Calculated results with some random noise added

| Crystal | System | Functional | Pair binding energy for Al(Hf)′ + Ta(Hf)′ -> (Al(Hf)–Ta(Hf))′′ (energy released on pairing) [eV] |
|---|---|---|---|
| monoclinic hafnia | aluminum–tantalum complex (Al(Hf)–Ta(Hf)) | approximate HSE06 | 0.03 |